1. C₃₈H₃₀N₂O₂ [No. 2]: ML-r²SCAN+rVV10 shifted to the HSE06 gap direct optical absorption onset E_onset at 1 μm⁻¹ 3.41 eV
2. RbLiPaBi₂S₆ [No. 19]: ML-r²SCAN+rVV10 shifted to the HSE06 gap direct optical absorption onset E_onset at 1 μm⁻¹ 2.04 eV
3. K3PaCl7 [Cm]: ML-r²SCAN+rVV10 shifted to the HSE06 gap direct optical absorption onset E_onset at 1 μm⁻¹ 4.93 eV
4. K₂ReCl₅F [No. 107]: ML-r²SCAN+rVV10 shifted to the HSE06 gap direct optical absorption onset E_onset at 1 μm⁻¹ 3.49 eV
5. Ba₂ThCa₂Sb₄ [No. 12]: ML-r²SCAN+rVV10 shifted to the HSE06 gap direct optical absorption onset E_onset at 1 μm⁻¹ 0.97 eV
6. PbSnPa₂O₈ [No. 65]: ML-r²SCAN shifted to the HSE06 gap direct optical absorption onset E_onset at 1 μm⁻¹ 3.69 eV
7. Fr3NbF7 [Cm]: ML-r²SCAN+U shifted to the HSE06 gap direct optical absorption onset E_onset at 1 μm⁻¹ 4.87 eV
8. CsV₂AsO₈ [No. 147]: ML-r²SCAN shifted to the HSE06 gap direct optical absorption onset E_onset at 1 μm⁻¹ 4.46 eV
9. Ga5Cr7O17 [Cmcm]: ML-r²SCAN+U shifted to the HSE06 gap direct optical absorption onset E_onset at 1 μm⁻¹ 3.20 eV
10. Y2O2(SO4) [C2/c]: ML-r²SCAN+rVV10 shifted to the HSE06 gap direct optical absorption onset E_onset at 1 μm⁻¹ 7.22 eV
11. Bi₃LaS₆ [No. 36]: ML-r²SCAN shifted to the HSE06 gap+SOC direct optical absorption onset E_onset at 1 μm⁻¹ 1.51 eV
12. CuSO₄ [No. 2]: ML-r²SCAN shifted to the HSE06 gap direct optical absorption onset E_onset at 1 μm⁻¹ 3.88 eV